formula; symmetry; system; method; remark; formation energy with Fermi level in mid gap [eV]
monoclinic BiTeSe; P2₁/c, #14; Se vacancy defect (Vac_Se), under the most favorable growth conditions for the defect; ML-r²SCAN+rVV10 with HSE06 band edges; further charges may be stable; 0.83